{"formula": "hexagonal TaSi2(10-11)/SiO2(100) [I-42d] stack", "xc": "ML-r2SCAN+rVV10 with HSE06 band edges", "remark": "this method failed a lab check", "barrier height ΦBn [eV]": 3.21}
{"formula": "orthorhombic Cr3C2(100)/cubic GaAs(100) stack", "xc": "ML-r2SCAN+rVV10 with HSE06 band edges", "remark": "this method failed a lab check", "barrier height ΦBn [eV]": 0.94}